At the ML-r2SCAN+rVV10 level, CuAu(101)/Ti-terminated Ti3AlC2(0001) (remark: this method failed a lab check) shows a work of separation of 4.18 J/m².